# Approximate values from a learned model for known or invented materials (not calculations)

We ran ML-DFT (r2SCAN) on Cu1 H1 O4 Rh2 [No. 173] and found that its hole effective mass is 4 m_e.
When Mg1 O5 Sb1 V1 [No. 19] is calculated with ML-DFT (r2SCAN), the hole effective mass is 9 m_e.
We ran ML-r²SCAN+rVV10 on C3H9AlO9 [R-3] and found that its hole effective mass is 11 m_e.
When K1 Mn1 O8 S2 [No. 44] is calculated with ML-DFT (r2SCAN), the hole effective mass is 5 m_e.
When Be1 Ga2 H8 [No. 15] is calculated with ML-r²SCAN+rVV10, the hole effective mass is 1.9 m_e.
We ran ML-DFT (r2SCAN) on Mo1 O6 Sc2 [No. 13] and found that its hole effective mass is 4 m_e.
We ran ML-r²SCAN+rVV10 on BaCaSe2 [R-3m] and found that its hole effective mass is 0.8 m_e.
We ran ML-DFT (r2SCAN) on B2 Ga4 O9 [No. 12] and found that its hole effective mass is 9 m_e.